# ML estimates for materials that may not exist (not first-principles results)

Mn(FH₃)Cl₃ [P1̄]; ML-r2SCAN and r2SCAN+rVV10; reflectance in the transparent region below the gap 0.0674
platinic oxide (PtO₂) [Pca2₁]; ML-DFT (r2SCAN); lattice vibrational free energy at 100 K 77.4 meV/atom